ML estimates for real and hypothetical materials

Formula; Symmetry; Functional; Result
Cs8RbAuO; Cmcm; ML-r2SCAN; formation energy -0.34 eV per atom
GaPSe2Te2; P222; ML-HSEsol; estimated bandgap 1.30 eV